Estimates for ideal, clean interfaces

Compound & Functional & Remark & Work of separation [J/m2] \\
\hline
V3B4(110) [Immm] on top of Co2B(101) [I4/mcm] & ML-predicted r²SCAN+rVV10 & - & 4.3 \\
ZrGe2(010) [Cmcm] on top of Bi2TeO5(100) [Aem2] & ML-predicted r²SCAN+rVV10 & this method failed a lab check: work of separation & 1.4 \\
PtSe2(0001) [P-3m1] on top of HgCdTe2(100) [P-4m2] [zincblende (110)] & ML-predicted r²SCAN+rVV10 & this method failed a lab check: work of separation & 0.3 \\
InS(101) [Pnnm] on top of B6P(01-12) [R-3m] & ML-predicted r²SCAN+rVV10 & - & 2 \\